All values below are estimates from a machine-learned model of what the named method would give, not calculations or measurements. Some random noise has been added.

The ML-predicted r2SCAN+rVV10 result for the work of separation of NiSi2(110) (fluorite structure) coated with TiN(001), with an amount of B equivalent to 0.56 ML at the boundary (remark: this method has passed no lab check, and failed one on pairs that react) is about 1.8 J/m².
The interfacial work of separation for the Au(111)/VSi2(0001) (C40 structure) boundary decorated with Cl at 0.43 monolayer coverage (remark: not checked against measurements), according to ML-predicted r2SCAN, is about 0.0 J/m².
With the ML-predicted r2SCAN+rVV10 functional, the relaxed work of separation (cost per unit area of detaching the film, with the impurity on the more favourable face) for Rh(111) in contact with Pt-ended delafossite-type PtCoO2(0001) across an interface containing 4.2e14 Zr atoms per square centimetre (remark: this method has passed no lab check, and failed one on pairs that react) works out to about 4.56 J/m².
System: Cr(110) bonded to CaF2(111) (fluorite structure) with 7.9 atoms of Si per square nanometre in between (remark: this method failed a lab check: a work of adhesion's change between two substrates); functional: ML-predicted r2SCAN+rVV10; relaxed adhesion energy (work per area to split the interface, minimized over which surface keeps the impurity): 0.4 J/m2.
Our ML-predicted r2SCAN estimate of the work of separation (relaxed, with the impurity staying on whichever surface gives the lower energy) for the Ir(111)/ruthenium diboride-type RuB2(110) stack with Cl impurities at 7.6e14 cm⁻² between the layers (remark: not checked against measurements) is about 0.2 J/m².
The table lists the ML-predicted r2SCAN interfacial work of separation for the Cu(111)/Pd2Si(0001) (Fe2P structure) boundary decorated with 1.4e15 Ti atoms per square centimetre (remark: not checked against measurements) as 3.3 J/m².
The ML-predicted r2SCAN+rVV10 number for the relaxed work of separation (cost per unit area of detaching the film, with the impurity on the more favourable face) of Nb(110) in contact with baddeleyite-type HfO2(-111) across an interface containing B at a dose of 3.4e14 cm^-2 (remark: this method failed a lab check: a work of adhesion's change between two substrates) is 1.8 J/m².
The value we adopt for the ML-predicted r2SCAN+rVV10 impurity-modified work of separation of Ta(110) deposited over 7.5 atoms/nm² of Cr on AlF3(10-10) (rhombohedral trifluoride structure) (remark: this method failed a lab check: a work of adhesion's change between two substrates) is about 1.24 J/m2.
In this work, the interfacial work of separation (both surfaces relaxed, impurity retained by the one that binds it more strongly) for Ti(0001) in contact with BaO-ended cubic perovskite-type BaZrO3(001) across an interface containing an amount of Cl equivalent to 1.00 ML (remark: not checked against measurements) at the ML-predicted r2SCAN level is 0.2 J/m2.
